ML estimates for materials that may not exist (not simulated directly).

ML-RPBE run on (10-10) Hf6IrSe2 surface (#189) finished: adsorption energy of H by RPBE = -1.1 eV
ML-RPBE run on (01-18) ZrTa3C4 surface (#166) finished: adsorption energy of OH by RPBE = -0.7 eV
ML-DFT (r2SCAN) run on (112) VRh surface (#141) finished: adsorption energy of O by r2SCAN = -2.2 eV
ML-RPBE run on (312) La2Pd5P2 surface (#123) finished: adsorption energy of C by RPBE = 2.8 eV
ML-RPBE run on (100) AlSnAsO4 surface (#11) finished: adsorption energy of N by RPBE = 2.3 eV
an ML model of the study of adsorption in HSE06 (starting from r2SCAN's structures) run on (0001) Zr4Ta9C11 surface (#164) finished: adsorption energy of H by HSE06 = -1.3 eV
an ML model of the study of adsorption in HSE06+D4 (starting from r2SCAN's structures) run on (20-21) NbTi2Ir3 surface (#164) finished: adsorption energy of H by HSE06+D4 = -1.0 eV
ML-RPBE run on (001) La2SnAs3 surface (#115) finished: adsorption energy of CO by RPBE = -0.3 eV